Task: estimate the ML-r²SCAN shifted to the HSE06 gap result for tetragonal PbAcF5 [P-4m2, No. 115].
Answer: refractive index at long wavelengths 1.68

Q: What does ML-HSE06 give for orthorhombic Sr3Te2Se [Immm, No. 71]?
A: The estimated band gap with spin-orbit coupling is 2.27 eV.

Task: estimate the ML-r²SCAN+rVV10 shifted to the HSE06 gap result for orthorhombic Na4OBrI [Cmcm, No. 63].
Answer: efficiency of an ideal solar cell 0.5 μm thick by direct absorption 0.6 %

Q: What does ML-HSE06 give for the (110) surface of In2TeS4 [I4/m] (from the bulk band edges)?
A: The electron affinity is 3.69 eV.